Ca3Ni2Si3 (Cmcm), Si and Ca on each other's sites, charge: 0 by ML-DFT-r2SCAN -> close anti-site pair energy 2.9 eV
Y3CaSi8CN13 (No. 143), C_i diffusion, ion charge: 2, path: the easiest by ML-r²SCAN on a learned potential's paths -> diffusion energy barrier 1.0 eV
YbSeO3F (No. 11), (010) surface, from the bulk band edges by ML-DFT-r2SCAN -> valence band maximum below the vacuum level 7.0 eV
Ti2Nb6Ru intermetallic (No. 12), (100) surface by ML-DFT-r2SCAN -> workfunction 4.2 eV
amorphous Mg0.28Ge0.07Te0.65 by ML-r²SCAN+rVV10 (remark: a learned potential made the glass) -> elastic modulus (E) 28 GPa
amorphous Si0.11As0.07Te0.5Se0.32 by an ML model of a learned potential -> mass density (ρ) 4.7 g/cm^3
calcium magnesium nitride (CaMg2N2) (No. 164), Ni dopant on a Mg site by ML-r²SCAN with HSE06 band edges (remark: further charges may be stable) -> transition level ε(0/+1) measured from the VBM 0.9 eV
amorphous Ti0.57Pb0.43O1.57 by ML-r²SCAN+rVV10 (remark: a learned potential made the glass) -> mass density (ρ) 6.2 g/cm^3